Estimates for ideal, clean interfaces

| compound | method | remark | result |
|---|---|---|---|
| P4/nmm LaCuOSe(100) on P42/ncm AuBr(001) | estimated r²SCAN+rVV10 | - | work per unit area to separate the interface into two free surfaces 0.41 J/m2 |
| Pm-3m SrTiO3(110) on P-4m2 AlGaAs2(001) [zincblende (100)] | estimated r²SCAN+rVV10 | - | work per unit area to separate the interface into two free surfaces 0.75 J/m2 |
| HoRh(110) [Pm-3m]/Sn(110) [I41/amd] interface | estimated r²SCAN+rVV10 | - | work per unit area to separate the interface into two free surfaces 2.24 J/m2 |
| Fm-3m YN(100) on P4/mbm KAlF4(001) | estimated r²SCAN+rVV10 | - | work per unit area to separate the interface into two free surfaces 0.39 J/m2 |
| Pm-3m YbPd(110) on Fm-3m Ni(110) | estimated r²SCAN+rVV10 | - | work per unit area to separate the interface into two free surfaces 3.27 J/m2 |
| Pb(001) on TaN-ended TaN(10−11) (tungsten carbide structure) | estimated r²SCAN+rVV10 | this method has passed no lab check, and failed one on pairs that react | reversible work per unit area to separate the interface into two free surfaces 1.59 J/m2 |
| YGa2(0001) [P6/mmm]/BaWO4(101) [I41/a] interface | estimated r²SCAN+rVV10 | this method failed a lab check: work of separation | work per unit area to separate the interface into two free surfaces 0.98 J/m2 |
| Fm-3m InTe(100) on Pm-3m TmTl(111) | estimated r²SCAN+rVV10 | - | work per unit area to separate the interface into two free surfaces 1.8 J/m2 |
| Si2N2O(110) [Cmc21]/CaMoO4(101) [I41/a] interface | estimated r²SCAN+rVV10 | - | work per unit area to separate the interface into two free surfaces 1.15 J/m2 |
| Mg(0001)–LaPO4(010) interface | estimated r²SCAN+rVV10 | this method failed a lab check: a work of adhesion's change between two substrates | reversible work per unit area to separate the interface into two free surfaces 0.52 J/m2 |
| Fm-3m CaS(100) on Pnma BaCl2(001) | estimated r²SCAN+rVV10 | - | work per unit area to separate the interface into two free surfaces 0.49 J/m2 |
| Ni3Ge(111) [Pm-3m]/MgB4(100) [Pnma] interface | estimated r²SCAN+rVV10 | this method failed a lab check: work of separation | work per unit area to separate the interface into two free surfaces 2.33 J/m2 |
| Pt3Si(11-1) [C2/m]/Sr2Sn(100) [Pnma] interface | estimated r²SCAN+rVV10 | this method failed a lab check: work of separation | work per unit area to separate the interface into two free surfaces 2.27 J/m2 |
| Cu3Al(100) [Pmmn]/Mg3Sb2(0001) [P-3m1] interface | estimated r²SCAN+rVV10 | this method failed a lab check: work of separation | work per unit area to separate the interface into two free surfaces 1.33 J/m2 |
| P-31c Ti6O(10-10) on Cmc21 Si2N2O(110) | estimated r²SCAN+rVV10 | this method failed a lab check: work of separation | work per unit area to separate the interface into two free surfaces 3.69 J/m2 |
| TiSe2(0001) [P-3m1]/SnTe(100) [Fm-3m] interface | estimated r²SCAN+rVV10 | this method failed a lab check: work of separation | work per unit area to separate the interface into two free surfaces 0.42 J/m2 |
| R-3m Pt3Te4(0001) on F-43m VFeSb(110) | estimated r²SCAN+rVV10 | this method failed a lab check: work of separation | work per unit area to separate the interface into two free surfaces 1.34 J/m2 |
| P6/mmm YbSi2(11-20) on F-43m GaAs(111)A | estimated r²SCAN+rVV10 | this method failed a lab check: work of separation | work per unit area to separate the interface into two free surfaces 1.5 J/m2 |
| Nb3Au(110) [Pm-3n]/LaAlO3(10-14) [R-3c] interface | estimated r²SCAN+rVV10 | this method failed a lab check: work of separation | work per unit area to separate the interface into two free surfaces 2.13 J/m2 |
| Ti5Al2C3(0001) [R-3m]/Y5Si3(0001) [P63/mcm] interface | estimated r²SCAN+rVV10 | - | work per unit area to separate the interface into two free surfaces 2.97 J/m2 |
| P-3m1 Pr2O2S(01-11) on P63mc MgTe(11-20) | estimated r²SCAN+rVV10 | - | work per unit area to separate the interface into two free surfaces 0.52 J/m2 |
| MoC(10-10) [P-6m2]/InP(111)A [F-43m] interface | estimated r²SCAN+rVV10 | this method failed a lab check: work of separation | work per unit area to separate the interface into two free surfaces 1.92 J/m2 |
| Ce(001)–TiB(210) interface | estimated r²SCAN+rVV10 | this method has passed no lab check, and failed one on pairs that react | reversible work per unit area to separate the interface into two free surfaces 3 J/m2 |
| Nb3Au(100) [Pm-3n]/Hf2N2S(01-11) [P-3m1] interface | estimated r²SCAN+rVV10 | this method failed a lab check: work of separation | work per unit area to separate the interface into two free surfaces 2.05 J/m2 |
| I4/m Ti5Se4(110) on R-3m AgScO2(0001) | estimated r²SCAN+rVV10 | this method failed a lab check: work of separation | work per unit area to separate the interface into two free surfaces 1.08 J/m2 |
| Pm-3m TmIn3(110) on Fd-3m YIr2(110) | estimated r²SCAN+rVV10 | - | work per unit area to separate the interface into two free surfaces 3.38 J/m2 |
| BaMoO4(101) [I41/a]/NaMgF3(101) [Pnma] interface | estimated r²SCAN+rVV10 | - | work per unit area to separate the interface into two free surfaces 0.58 J/m2 |
| Cmcm YGe(010) on Cmce Ga(111) | estimated r²SCAN+rVV10 | - | work per unit area to separate the interface into two free surfaces 1.98 J/m2 |
| VP(10-10) [P63/mmc]/Cu2ZnGeTe4(001) [I-4] interface | estimated r²SCAN+rVV10 | this method failed a lab check: work of separation | work per unit area to separate the interface into two free surfaces 1.13 J/m2 |
| CrO2(100) [P42/mnm]/BaAgP(10-10) [P63/mmc] interface | estimated r²SCAN+rVV10 | this method failed a lab check: work of separation | work per unit area to separate the interface into two free surfaces 1.36 J/m2 |
| Fm-3m NiSi2(111) on Fm-3m Rh(100) | estimated r²SCAN+rVV10 | - | work per unit area to separate the interface into two free surfaces 4.76 J/m2 |
| LiF(100) [Fm-3m]/PbClF(001) [P4/nmm] interface | estimated r²SCAN+rVV10 | - | work per unit area to separate the interface into two free surfaces 0.22 J/m2 |